Y2TiBN (space group P4/mmm) by ML-r²SCAN -> Poisson ratio (ν) 0.21
Mo2OCl8 (space group No. 12) by ML-r2SCAN+U -> Poisson ratio (ν) 0.27
GaTa2ScHf (space group No. 139) by ML-r²SCAN -> Poisson ratio (ν) 0.31
Sn4Cu4La3 (space group No. 71) by ML-r²SCAN -> Poisson ratio (ν) 0.25
CuPd3Sc2 (space group No. 99) by ML-r²SCAN -> Poisson ratio (ν) 0.36
W4NbTa (space group No. 12) by ML-r²SCAN -> Poisson ratio (ν) 0.31
Sr2GeAuF11 (space group No. 2) by ML-r²SCAN -> Poisson ratio (ν) 0.32
Pd7Sn2Ag3Co2Al3 (space group No. 189) by ML-r²SCAN -> Poisson ratio (ν) 0.35
Pd2SnNi8Mg (space group No. 186) by ML-r²SCAN -> Poisson ratio (ν) 0.32
Ti8C3H2 (space group No. 12) by ML-r²SCAN -> Poisson ratio (ν) 0.28
VLiP2S6 (space group No. 13) by ML-r2SCAN+rVV10 -> Poisson ratio (ν) 0.25
Fe3La4 (space group No. 166) by ML-r2SCAN+rVV10 -> Poisson ratio (ν) 0.33
BaFrCl3 (space group No. 221) by ML-r²SCAN -> Poisson ratio (ν) 0.33
Ca4MgCuSi4O14 (space group P1) by ML-r²SCAN -> Poisson ratio (ν) 0.31
RbF (space group I4/mmm) by ML-r2SCAN+rVV10 -> Poisson ratio (ν) 0.31
Dy3WO6(BO3) (space group P63) by ML-r²SCAN -> Poisson ratio (ν) 0.29